# A fitted model's guesses

formula  symmetry  system  functional  remark  result
Ga11Sb16Se46Te27 glass  -  -  ML-r2SCAN+D3  a learned potential made the glass  estimated Eg excluding tail states 1.11 eV
CsCuTcBr6  No. 149  -  ML-r2SCAN+rVV10  -  hole mass 17.1 m_e
YAl3(BO3)4  No. 155  Si_Al  ML-DD-RSH-CAM  further charges may be stable  (0/-) acceptor level above the valence band 8.31 eV
K2HfTe3  No. 63  -  ML-r2SCAN+rVV10  -  conduction-band effective mass 0.55 m_e
amorphous Si0.5Ta0.5O1.93N0.21 on monolayer WS2  -  -  ML-r2SCAN with hybrid band edges  a learned potential made the glass; this method failed a lab check  CBO (Si0.5Ta0.5O1.93N0.21 relative to WS2) 0.92 eV
Sc6IrTe2  No. 189  tellurium vacancy diffusion, path: the easiest  ML-r2SCAN on a learned potential's paths  -  Em 1.78 eV
amorphous Al37Ta37S26 oxide  -  -  an ML model of a learned potential  -  density (d) 4.43 g/cm3
Ni7Mo16Pd10Pt4  No. 44  neutral Va_Ni, Ni-rich limit  ML-r²SCAN  -  E_form 1.98 eV
ZnB2Se4  No. 50  -  ML-r2SCAN+rVV10  -  hole mass 0.76 m_e
Mg2SiSnTe2O10  C2/c  -  ML-r2SCAN+rVV10  -  estimated band gap Eg 3.55 eV
SrP2O4  No. 5  -  ML-r2SCAN+rVV10  without LO-TO splitting  top zone-centre optical mode 1096 cm^-1
amorphous Mo33Y27Te21Ge19 oxide  -  -  ML-r2SCAN+rVV10  a learned potential made the glass  mass per unit volume 5.13 g/cm3